## TlAuF6 (R-3)
ML-r2SCAN meta-GGA results
integrated intensity of the strongest infrared absorption band: 780 km/mol

## lithium carbonate (001) (zabuyelite type) covered by chromium (110)
ML-r2SCAN+rVV10 results
remark: this method failed a lab check
Young's contact angle: 147 deg